# ML estimates (not first-principles results)

[ML-r²SCAN] SrHgO2 [No. 140]: shear modulus = 26.5 GPa